Machine-learning estimates, not calculations

* Ba$_2$BiSbO$_6$(10-11)/6H SiC(0001)B stack: surrogate r2SCAN+rVV10 work of separation (WoS) 2.38 J m⁻²
* Im-3m K(111) on I4/mmm In(101): surrogate r2SCAN+rVV10 work of separation (WoS) 0.75 J m⁻²
* Ag$_2$SiS$_3$(10-1)/MgPSe$_3$(0001) stack: surrogate r2SCAN+rVV10 work of separation (WoS) 0.24 J m⁻²
* bcc W(100)/ZnIn$_2$Se$_4$(100) stack: surrogate r2SCAN+rVV10 (remark: this method failed a lab check: work of separation) work of separation (WoS) 2.19 J m⁻²
* Zr$_3$AlN(021)/HoN(100) stack: surrogate r2SCAN+rVV10 (remark: this method failed a lab check: work of separation) work of separation (WoS) 2.52 J m⁻²
* ScSi(001)/Mo$_5$Si$_3$(100) stack: surrogate r2SCAN+rVV10 work of separation (WoS) 3.18 J m⁻²
* NbB$_2$(10-11)/Er(0001) stack: surrogate r2SCAN+rVV10 work of separation (WoS) 3.5 J m⁻²
* Ag(001) bonded to wurtzite-type BeO(10−10): surrogate r2SCAN+rVV10 (remark: this method failed a lab check: a work of adhesion's change between two substrates) interfacial cleavage energy 0.58 J m⁻²
* TaB$_2$(10-11)/KInTe$_2$(110) stack: surrogate r2SCAN+rVV10 (remark: this method failed a lab check: work of separation) work of separation (WoS) 1.06 J m⁻²
* Im-3m Nb(110) on P6/mmm CoSn(0001): surrogate r2SCAN+rVV10 work of separation (WoS) 4.54 J m⁻²
* Lu(0001)/Co$_2$Al$_9$(011) stack: surrogate r2SCAN+rVV10 work of separation (WoS) 3.32 J m⁻²
* P63/mmc TiSe(10-10) on Fm-3m Li2S(111): surrogate r2SCAN+rVV10 (remark: this method failed a lab check: work of separation) work of separation (WoS) 0.28 J m⁻²
* Hf(0001) on TiSi(110) (FeB structure): surrogate r2SCAN+rVV10 (remark: this method has passed no lab check, and failed one on pairs that react) interfacial cleavage energy 3.22 J m⁻²
* KAuO$_2$(001)/AlP(110) stack: surrogate r2SCAN+rVV10 work of separation (WoS) 0.26 J m⁻²
* Fm-3m Fe3Si(111) on P-3m1 MgI2(0001): surrogate r2SCAN+rVV10 (remark: this method failed a lab check: work of separation) work of separation (WoS) 0.31 J m⁻²
* LiGa(110)/BaNb$_7$O$_9$(001) stack: surrogate r2SCAN+rVV10 work of separation (WoS) 1.15 J m⁻²